All values below are estimates from a machine-learned model of what the named method would give, not calculations or measurements. Some random noise has been added.

What does ML-r2SCAN give for the segregation energy (minimum dopant energy over interface sites minus its energy within the semiconductor) of the S-on-Si substitution at the interface of Pt3In on Si(110) (remark: an idealized interface)? about -2.4 eV.
The dopant segregation energy (positive if the dopant prefers the semiconductor interior to every interface site) obtained with ML-r2SCAN for an interface between amorphous Ga2O3 and Ge(001) containing Si on a host lattice site (remark: an idealized interface; a learned potential made the glass) is -1.63 eV.
Question: For the complex formed when the Zn_i defect joins a vacancy whose nearest neighbours include four Be in Si (Fd-3m), what is the sequential binding energy (energy with which the preformed neutral cluster holds one further neutral interstitial) in ML-HSE06? Answer: 2.5 eV.
The separation energy per unit area (after relaxation, impurity kept on the side that minimizes the energy) obtained with ML-r2SCAN for an overlayer of Ag(111) on TiO2(110) (rutile structure) with an amount of Mn equivalent to 0.56 ML at the buried interface (remark: not checked against measurements) is 1.6 J/m2.
We consider an extra Li atom between lattice sites paired with a substitutional As atom at nearest-neighbour distance in germanium, for which the ML-HSE06 pair binding strength (energy by which the neutral pair lies below its separate neutral constituents) is 0.6 eV.
This section concerns V(110) in contact with rhombohedral perovskite-type LaAlO3(11-20) across an interface containing 2.5e14 F atoms per square centimetre (remark: this method failed a lab check: a work of adhesion's change between two substrates), whose relaxed work of separation in ML-r2SCAN+rVV10 is 2.42 J/m².
Result for the defect formed when a vacancy left by a missing P atom captures the Cr interstitial in zinc-blende InP, ML-HSE06 level, complex binding energy (sum of the two neutral formation energies minus that of the neutral pair): 1.7 eV.
With ML-r2SCAN, the segregation energy (best interface site versus semiconductor bulk, negative values favour pile-up) for the amorphous Zr0.9Al0.1O1.95/Si(001) interface with vanadium at an interstitial site (remark: an idealized interface; a learned potential made the glass) is -0.3 eV.
Density functional theory with ML-HSE06 puts the pair binding energy (energy of the isolated neutral defects minus that of the neutral pair) for 3C-SiC containing a single P atom replacing C and one Ru atom in place of a host Si atom as nearest neighbours at 2.85 eV.
According to ML-r2SCAN, the energy of segregation (dopant at the optimal interface site minus dopant in the semiconductor) for Zn at an interstitial site at an interface site in the amorphous HfO1.22N0.52/SiGe(001) stack (remark: an idealized interface; a learned potential made the glass) equals about -1.3 eV.
Estimated interface segregation energy (lowest-energy interface site minus semiconductor bulk site) for interstitial Cl at the junction of Ta2B and Si(001) (remark: an idealized interface) (ML-r2SCAN): about -2.72 eV.
Method: ML-HSE06; property: neutral complex binding energy; structure: the first-neighbour pair formed by a single Pt interstitial and a single B interstitial in fluorite CaF2; value: about 4.1 eV.
The predicted binding energy (drop in energy from two distant neutral defects to one neutral pair) for the Pd_i defect and the Cl_Si substitutional defect on neighbouring sites in Si (Fd-3m), using ML-HSE06, is 2.30 eV.
For a film of CoAl(110) on rhombohedral MoB2-type MoB2(01-12) with 7.7 atoms of Cl per square nanometre at the interface (remark: this method has passed no lab check, and failed one on pairs that react), the interfacial work of separation at the ML-r2SCAN+rVV10 level of theory is 1.0 J/m².
In this work, the energy of segregation (dopant at the optimal interface site minus dopant in the semiconductor) for substitutional As on the Ge site at the LaRh3/Ge(001) interface (remark: an idealized interface) at the ML-r2SCAN level is -1.6 eV.
Next is a single Cu interstitial and the Ti_i defect on neighbouring sites in Ge (Fd-3m) (remark: all defects neutral), where ML-HSE06 puts the pairwise binding energy at 0.8 eV.
ML-HSE06 | In0.5Ga0.5As, with In and Ga in alternate (001) planes (the real alloy is mostly random) with the Hf_In substitutional defect sitting right next to substitutional Sb on the As site | binding energy (cost of moving the two defects far apart, all species neutral) | 0.73 eV
Modelling the Ag-on-Ge substitution and H at a site normally held by Ge in adjacent positions in the SiGe lattice with ML-HSE06, one finds that the pair binding energy (neutral charge states, negative if unbound) is 1.4 eV.
